Estimated by a model fitted to DFT

[ML-r2SCAN+rVV10] hexagonal AlB2(0001) deposited on hexagonal HfB2(0001): work of separation = 6.88 J/m²
[ML-r2SCAN+rVV10] Fm-3m Ir(100) on Pnnm CuSe2(101): work of separation = 3.14 J/m²
[ML-r2SCAN+rVV10] cubic Rb3AuO(100) deposited on monoclinic InGa3N4(010) [wurtzite (11-20)]: work of separation = 1.01 J/m²
[ML-r2SCAN+rVV10] trigonal BeF2(10-10) deposited on monoclinic AlWO4(20-1): work of separation = 1.16 J/m²
[ML-r2SCAN+rVV10] hexagonal HfB2(10-11) deposited on orthorhombic CsPbBr3(010) (remark: this method failed a lab check: work of separation): work of separation = 0.99 J/m²
[ML-r2SCAN+rVV10] cubic KCl(110) deposited on orthorhombic Rb2PtS2(011): work of separation = 0.52 J/m²
[ML-r2SCAN+rVV10] orthorhombic Ta5B6(010) deposited on cubic Ag2MoO4(110) (remark: this method failed a lab check: work of separation): work of separation = 2.37 J/m²
[ML-r2SCAN+rVV10] orthorhombic CdP2(100) deposited on orthorhombic Y3TaO7(010): work of separation = 0.69 J/m²
[ML-r2SCAN+rVV10] orthorhombic PtSi(100) deposited on tetragonal Cu2ZnSiTe4(103) (remark: this method failed a lab check: work of separation): work of separation = 1.23 J/m²
[ML-r2SCAN+rVV10] Pnma Ca3SiO(001) on Fm-3m CaF2(110): work of separation = 1.26 J/m²
[ML-r2SCAN+rVV10] hexagonal Zr(10-11) deposited on tetragonal Gd2BiO2(001): work of separation = 2.91 J/m²
[ML-r2SCAN+rVV10] I4/mmm Rb2HgO2(001) on P42/mnm MgSb2O6(100): work of separation = 0.4 J/m²
[ML-r2SCAN+rVV10] orthorhombic Sr2Ge(010) deposited on trigonal GaPO4(0001): work of separation = 2.79 J/m²
[ML-r2SCAN+rVV10] Immm LiC(101) on Fm-3m LiBr(100): work of separation = 0.38 J/m²
[ML-r2SCAN+rVV10] tetragonal Si3Ge(112) [diamond structure (110)] deposited on tetragonal MgF2(100): work of separation = 0.36 J/m²
[ML-r2SCAN+rVV10] P63/mmc Nb2GaC(0001) on P42/nmc ZrO2(101) (remark: this method failed a lab check: work of separation): work of separation = 2.17 J/m²
[ML-r2SCAN+rVV10] cubic MgPd(100) deposited on rhombohedral Zr3O(10-11): work of separation = 3.72 J/m²
[ML-r2SCAN+rVV10] TiSi2(111) [Fddd] deposited on cubic Sc3InN(100): work of separation = 2.48 J/m²
[ML-r2SCAN+rVV10] orthorhombic BaNb2O6(010) deposited on orthorhombic SrCaGe(001): work of separation = 1.1 J/m²
[ML-r2SCAN+rVV10] orthorhombic FeB(210) deposited on rhombohedral Pd20Te7(01-12): work of separation = 2.38 J/m²
[ML-r2SCAN+rVV10] Tl(0001) on a SrO(110) substrate (remark: this method failed a lab check: a work of adhesion's change between two substrates): work of separation = 0.87 J/m²
[ML-r2SCAN+rVV10] cubic CuAu3(111) deposited on rhombohedral MoS2(0001) (remark: this method failed a lab check: work of separation): work of separation = 0.59 J/m²
[ML-r2SCAN+rVV10] orthorhombic SrSn(001) deposited on hexagonal NiSb(10-11): work of separation = 1.61 J/m²
[ML-r2SCAN+rVV10] Be(0001) on a Li2O(110) substrate (remark: this method failed a lab check: a work of adhesion's change between two substrates): work of separation = 1.62 J/m²